potassium strontium americium oxide K3Sr2AmO6 (C2/m, monoclinic), (001)-oriented surface, from the bulk band edges
functional: ML-r²SCAN
ionization energy: 1.76 eV

film of Ag(001) on CaWO4(001)
functional: ML-r²SCAN+rVV10 with HSE06 band edges
n-type SBH: 0.98 eV

intermetallic Sc2VRu3(20-21) (P-3m1, trigonal)
functional: ML-r²SCAN
electron work function: 3.62 eV

K6CuP4S7 (P63mc, hexagonal)
functional: ML-r²SCAN+rVV10
predicted VBM–CBM gap: 1.25 eV

LaZn2Sb3O12 (Cmm2, orthorhombic)
functional: ML-HSE
predicted VBM–CBM gap: 1.54 eV

intermetallic Co8Al2Sn(20-3) (C2/m, monoclinic)
functional: ML-r²SCAN
electron work function: 4.64 eV

amorphous SiO2/HfO2 with an oxide layer of 50% Mo and 50% W
functional: ML-r²SCAN
remark: a learned potential made the glass; this method failed a lab check; the HfO2 is largely crystalline
ΔVth: -0.217 V

Sc8Si2Sn6Bi11 (Cmce)
functional: ML-r²SCAN+rVV10
shear modulus of elasticity: 31.8 GPa